Rough figures, taken from calculations and perturbed at random.

The approximate HSE result for the pair binding energy (Ti_{Si}⁰ + V_{Si}⁴⁻ → (Ti_{Si}-V_{Si})⁴⁻, positive means attraction) of the titanium–vacancy complex (Ti_{Si}–V_{Si}) in β-silicon nitride (remark: Ti_Si–v_Si(-4) may not be converged; Ti_Si–v_Si can rearrange into a lower defect; v_Si(-4) may not be converged; v_Si can rearrange into a lower defect) is 1.82 eV.
Applied to the tantalum–vacancy complex (Ta_{Sn}–V_{Sn}) in rutile stannic oxide (P4₂/mnm, #136) (remark: Ta_Sn–v_Sn can rearrange into a lower defect; v_Sn(-4) may not be converged; v_Sn can rearrange into a lower defect), approximate HSE gives the pair binding energy (Ta_{Sn}⁺ + V_{Sn}⁴⁻ → (Ta_{Sn}-V_{Sn})³⁻, positive means attraction) as 3.12 eV.
Note that the approximate HSE pair binding energy (N_{O}⁻ + N_{O}³⁺ → (N_{O}-N_{O})²⁺, positive means attraction) for the nitrogen–nitrogen complex (N_{O}–N_{O}) in anatase titania (remark: the host may rearrange around N_O(+3); a level of N_O–N_O may be missing) is 3.3 eV.
In the approximate HSE description of Al on Ge's site next to Si on Ge's site in rutile GeO2 (P42/mnm), the pair binding energy (p-type limit, EF = Ev, positive means attraction) is about 0.17 eV.
The pair binding energy (n-type limit, EF = Ec, positive means attraction) for the fluorine–silicon complex (F_{O}–Si_{Ge}) in alpha-quartz germanium oxide (P3₁21, #152) (remark: F_O–Si_Ge(-1) has rearranged away from the named sites), according to approximate HSE, is about -0.56 eV.
Within approximate HSE, the pair binding energy (Sn_{Si}⁻ + Naᵢ⁺ → (Sn_{Si}-Naᵢ)⁰, positive means attraction) for the tin–sodium complex (Sn_{Si}–Naᵢ) in α-quartz silicon dioxide comes to about 1.81 eV.
Evaluating the pair binding energy (Al_{Zr}⁻ + Ta_{Hf}⁴⁻ → (Al_{Zr}-Ta_{Hf})⁵⁻, positive means attraction) for Al on Zr's site next to Ta on Hf's site in HfZrO4 (Pc, an ordered alloy) (remark: some electrons of Al_Zr–Ta_Hf(-5) may be the host's own; Al_Zr–Ta_Hf(-5) may not be converged; some electrons of Ta_Hf(-4) may be the host's own) with approximate r²SCAN gives about -0.23 eV.
Result for the bismuth–silicon complex (Bi_{Si}–Siᵢ) in silicon-I, approximate r²SCAN level, pair binding energy (Bi_{Si}⁺ + Siᵢ²⁺ → (Bi_{Si}-Siᵢ)³⁺, positive means attraction): about -0.70 eV.
The pair binding energy (La_{Hf}⁻ + Ta_{Hf}⁴⁻ → (La_{Hf}-Ta_{Hf})⁵⁻, positive means attraction) that approximate HSE assigns to the lanthanum–tantalum complex (La_{Hf}–Ta_{Hf}) in polar orthorhombic hafnium dioxide (Pca2₁, #29) (remark: some electrons of La_Hf–Ta_Hf(-5) may be the host's own; La_Hf–Ta_Hf(-5) may not be converged; some electrons of Ta_Hf(-4) may be the host's own) is 0.11 eV.
